Machine-learned estimates follow: all values approximate what the named method would give, and none is a calculation or measurement. Some random noise has been added.

For the segregation energy (final minus initial energy as the dopant leaves the semiconductor interior for the best interface site) of Mo3Ge on Si(001) with N at a site normally held by Si at the interface (remark: an idealized interface), ML-DFT (r2SCAN) yields -2.0 eV.
For a system consisting of an extra Pt atom between lattice sites at the interface that Si(111) forms with Mo (remark: an idealized interface), the ML-DFT (r2SCAN) dopant segregation energy (positive if the dopant prefers the semiconductor interior to every interface site) is -2.9 eV.
Going by ML-DFT (r2SCAN), the segregation energy (energy change on moving the dopant from inside the semiconductor to its most stable interface site) for Li at an interstitial site placed at the Os-on-Si(001) interface (remark: an idealized interface) should be -1.36 eV.
We consider Te on a host lattice site at the junction of Hf5Si3 (Mn5Si3 type) and Ge(001) (remark: an idealized interface), for which the ML-DFT (r2SCAN) bulk-to-interface segregation energy is -2.6 eV.
Question: For an interstitial O atom at the Si(111) face beneath a layer of Sb (arsenic type) (remark: an idealized interface), what is the dopant segregation energy (positive if the dopant prefers the semiconductor interior to every interface site) in ML-DFT (r2SCAN)? Answer: -0.36 eV.
System: Zn on a host lattice site at the Ge(111) face beneath a layer of TaPd3 (relaxed from COD 1523443) (remark: an idealized interface); functional: ML-DFT (r2SCAN); bulk-to-interface segregation energy: -1.2 eV.
Within ML-DFT (r2SCAN), the dopant segregation energy (positive if the dopant prefers the semiconductor interior to every interface site) for Ni2Si (Co2Si type) on Ge(111) with a single O interstitial at the interface (remark: an idealized interface) comes to -0.66 eV.
